Estimated by a model fitted to DFT

## monoclinic HfO2, N substituting for O next to As at a site normally held by O
ML-HSE06 results
remark: shallow levels aren't counted
(+8/+6) level measured from the valence band maximum: 0.39 eV

## 4H-SiC, Bi on Si's site next to P on C's site
ML-HSE06 results
remark: shallow levels aren't counted
energy of the +2/0 transition above the valence band top: 1.8 eV

## θ-Al2O3 (C2/m), complex of Cu at a site normally held by Al and the Al vacancy at nearest-neighbour separation
surrogate HSE06 results
remark: shallow levels aren't counted
ε(-3/-4) above the valence band maximum: 3.08 eV